| Compound | Theory | Remark | Conduction band lineup (second layer measured from the first layer) [eV] |
|---|---|---|---|
| Al0.625Ga0.375N/In0.125Al0.875N on In0.0625Ga0.9375N(10−10) | ML-HSE06 + spin-orbit coupling | this method failed a lab check | -0.1 |
| junction between In0.4375Al0.0625Ga0.5P and InxGa1−xAs (x = 0.4375), pseudomorphic on InAs(001) | ML-HSE06 + spin-orbit coupling | this method failed a lab check | -0.5 |
| In0.125Al0.875P/Al0.125Ga0.875As on GaAs(001) | ML-HSE06 + spin-orbit coupling | this method failed a lab check | 0.3 |
| junction between AlAs1−xPx (x = 0.625) and In0.1875Al0.8125As0.875P0.125, pseudomorphic on GaAs(001) | ML-HSE06 + spin-orbit coupling | this method failed a lab check | 0.3 |
| junction between InxGa1−xAs (x = 0.875) and AlAs1−xSbx (x = 0.75), pseudomorphic on InP(110) | ML-HSE06 + spin-orbit coupling | this method failed a lab check | 0.8 |
| Al0.4375Ga0.5625N/In0.125Al0.875N on AlN(10−10) | ML-HSE06 + spin-orbit coupling | this method failed a lab check | 0.0 |
| junction between AlxGa1−xSb (x = 0.625) and InAs1−xPx (x = 0.3125), pseudomorphic on In0.375Al0.625As(001) | ML-HSE06 + spin-orbit coupling | this method failed a lab check | -0.8 |
| junction between GaSb and In0.25Al0.5625Ga0.1875As0.5Sb0.5, pseudomorphic on In0.875Al0.125As(001) | ML-HSE06 + spin-orbit coupling | this method failed a lab check | 0.0 |
| Al0.125Ga0.875N/Mg0.0625Cd0.0625Zn0.875O on GaN(0001) | ML-HSE06 + spin-orbit coupling | this method failed a lab check | -0.6 |
| junction between ZnxCd1−xSe (x = 0.4375) and AlAs, pseudomorphic on InP(001) | ML-HSE06 + spin-orbit coupling | this method failed a lab check | 0.6 |
| In0.3125Al0.3125Ga0.375P/Al0.5Ga0.5As on In0.0625Ga0.9375As(001) | ML-HSE06 + spin-orbit coupling | this method failed a lab check | 0.2 |
| junction between AlxGa1−xSb (x = 0.75) and In0.4375Al0.5625P0.625Sb0.375, pseudomorphic on InAs0.5625Sb0.4375(001) | ML-HSE06 + spin-orbit coupling | this method failed a lab check | -0.5 |